# ML estimates (not calculations)

Calculations on Y4Cr8Ag2AuS6 [P63/mmc, no. 194] with ML-r2SCAN+rVV10 yield a B/G ratio of 1.8. With ML-r2SCAN meta-GGA, we obtain for Sr2RhSn2 [C2/m, no. 12] a R(633 nm) of 46 %. With ML-r2SCAN + spin-orbit coupling, we obtain for K3Na2TlCl6 [C2/m, no. 12] a r2SCAN+SOC band gap of 4.1 eV. With ML-r2SCAN+U, we obtain for Ca2CrSbO6 [I4/m] a gap to the next-higher conduction band in the same spin channel of 0.4 eV.